Estimates, from a fitted model

For each compound: ML-estimated band gap [eV]; ML-estimated atomic volume Ω [Å³]; ML-estimated bulk modulus B [gigapascals]; ML-estimated highest optical phonon frequency [cm⁻¹]
KZn2AsPbS6 = 2.3, 24.1, 29.1, 426
Bi1.92Sn0.08Te3 = 0.21, 33.6, 34.1, 136
EuGa2Al4S10 = 2.9, 21.9, 48.8, 515
Sn0.47Ca0.53Te = 0.66, 31.8, 37.7, 165
Cu3LiSi2O6 (C2/c, #15) = 3.3, 11.03, 94, 1032
NaMgN = 2.2, 13.60, 75, 505
Sr3Tm2ZrGeO10 = 5.1, 13.99, 141, 784
Y0.1Gd0.9O2 = 4.7, 13.73, 153, 745
Tb(InSe2)3 = 1.0, 25.9, 49.3, 222
Li2SrSiS4 (I-42m, #121) = 4.3, 20.2, 47.8, 554
La2BeWS6 (I4/m, #87) = 1.1, 21.0, 65, 586
HgGaAlS4 (I-4, #82) = 3.1, 22.3, 47.4, 449
RbLaSeS = 3.5, 31.9, 37.8, 217
Rb0.2K0.8SmGeSe4 = 2.2, 29.1, 23.4, 291
Cs5As5Se12 = 1.7, 34.1, 12.0, 283
Na2Pr3Fe5O13 = 2.0, 12.08, 145, 685
Sr2SiSe4 = 2.9, 28.0, 35.2, 431
LiCd0.9Zn0.1P = 1.4, 18.51, 59, 330
Zn0.99La0.01O (Fm-3m, #225) = 3.7, 10.24, 176, 377
Ta0.95Nb0.05TlCu2S4 = 2.3, 23.1, 30.3, 427
Rb2SnTeO6 = 3.1, 14.03, 116, 762
Ca10Si16B6O51 = 7.8, 11.36, 114, 1250
Ba8Mn2PtO14 = 1.5, 16.18, 95, 623
HgBr0.8Cl0.2 = 2.8, 29.6, 17.1, 252